Sr3Mn2VO9 in P-3m1 by ML-r2SCAN+U => total magnetic moment per atom 0.34 μ_B/atom
Cr2AuAl in I4mm by ML-r²SCAN => bulk modulus −V(∂P/∂V) 112 GPa
CoNb2O6 in Cmmm by ML-r2SCAN+U => stiffness coefficient c66 36 GPa
Ca3Nd2Sb4 in Pnma by ML-r²SCAN => atomization energy per atom 4.0 eV/atom